{"compound": "SrGaPO", "space_group": "P63mc", "method": "ML-DFT-r2SCAN", "largest shear thickness coupling k2 [%]": 4.1}
{"compound": "Rb2Ca2Si2O7", "space_group": "Pnn2", "method": "ML-DFT-r2SCAN", "Poisson ratio": 0.279}